Values estimated by a neural network for possibly hypothetical materials (not calculations).

formula, symmetry, method, plasma energy [eV]
Au3Ca, #147, ML-r2SCAN meta-GGA, 4.6